Task: estimate the ML-r²SCAN result for TiZn2 on InAlAs2(001).
Answer: interface energy per unit area 0.48 J/m2